## SrHfW2O6 (space group Amm2), (001) surface
ML-r²SCAN results
IP: 2.26 eV